According to ML-r2SCAN+U, with HSE06's ε∞, trigonal V2Si3O9 (space group P321, No. 150) has a static relative permittivity of 7.0.
At the ML-r2SCAN level, orthorhombic MgSn2O5 (space group Cmcm, No. 63) shows a static relative permittivity of 9.6.